# Machine-learning estimates for possibly hypothetical materials (not simulated directly)

CdMn5O19V6 (P2/c); ML-r2SCAN+U; vibrational contribution to the free energy at 600 K: -43 meV atom⁻¹
Ba2Ge2S6 (P2_1/c); ML-r2SCAN+rVV10; vibrational contribution to the free energy at 600 K: -156 meV atom⁻¹
AlMnSi (Pnma); ML-r2SCAN; vibrational contribution to the free energy at 600 K: -46 meV atom⁻¹
K3Sr3VP2O12 (P21/c); ML-r2SCAN; vibrational contribution to the free energy at 600 K: -62 meV atom⁻¹
Fe13P3 (Pm-3m); ML-r2SCAN; vibrational contribution to the free energy at 600 K: -104 meV atom⁻¹
HfO4Sn2 (R-3); ML-r2SCAN; vibrational contribution to the free energy at 600 K: -87 meV atom⁻¹
BeCu2SSe3Si (Cm); ML-r2SCAN; vibrational contribution to the free energy at 600 K: -123 meV atom⁻¹
ZrO2S (R-3); ML-r2SCAN+rVV10; vibrational contribution to the free energy at 600 K: -49 meV atom⁻¹
O14P4SrZn3 (P2_1/c); ML-r2SCAN+U; vibrational contribution to the free energy at 600 K: -12 meV atom⁻¹
AlAu5Be9Ca (R-3m); ML-r2SCAN; vibrational contribution to the free energy at 600 K: -85 meV atom⁻¹
GeO4Rb2Tl2 (P2_1/m); ML-r2SCAN; vibrational contribution to the free energy at 600 K: -161 meV atom⁻¹
CaF4Mg (I4_1/a); ML-r2SCAN; vibrational contribution to the free energy at 600 K: -77 meV atom⁻¹
Ba4V3Sn3As3O25 (P21); ML-r2SCAN; vibrational contribution to the free energy at 600 K: -53 meV atom⁻¹
F6MgMn (P-31c); ML-r2SCAN+U; vibrational contribution to the free energy at 600 K: -48 meV atom⁻¹
ILaO6Te (Cmce); ML-r2SCAN+rVV10; vibrational contribution to the free energy at 600 K: -80 meV atom⁻¹
HgMg5S6 (C2/m); ML-r2SCAN; vibrational contribution to the free energy at 600 K: -122 meV atom⁻¹
Nd2V2Hg (Cmmm); ML-r2SCAN; vibrational contribution to the free energy at 600 K: -222 meV atom⁻¹
FrBa5Cr4O12F7 (Cm); ML-r2SCAN+U; vibrational contribution to the free energy at 600 K: -100 meV atom⁻¹
Pd3In2Pb3P6 (I-43m); ML-r2SCAN; vibrational contribution to the free energy at 600 K: -170 meV atom⁻¹
Cd4NiO5 (C2/m); ML-r2SCAN; vibrational contribution to the free energy at 600 K: -102 meV atom⁻¹
α-gallium fluoride; ML-r2SCAN; vibrational contribution to the free energy at 600 K: -60 meV atom⁻¹
H2KNO3Te (P2_1/c); ML-r2SCAN; vibrational contribution to the free energy at 600 K: 14 meV atom⁻¹
PtF3 (R-3); ML-r2SCAN; vibrational contribution to the free energy at 600 K: -92 meV atom⁻¹
Cu2Np2O7 (P2_1/m); ML-r2SCAN; vibrational contribution to the free energy at 600 K: -75 meV atom⁻¹